# Surrogate-model predictions (not calculations)

ML-r²SCAN predicts that monoclinic Ag4Mg3Sn2 [No. 12] has a L* value of 84.9.